Surrogate-model predictions

ML-HSE06 gives Li on Zr's site next to Sc on Hf's site in HfZrO4 (Pc) (an ordered alloy) (remark: shallow levels aren't counted) a transition level above valence band (+1/0) of 0.61 eV.
ML-HSE06 predicts that the (In_Sn–Mg_Sn) defect complex in rutile SnO2 (#136) (remark: shallow levels aren't counted) has a transition level above valence band (-1/-2) of 1.52 eV.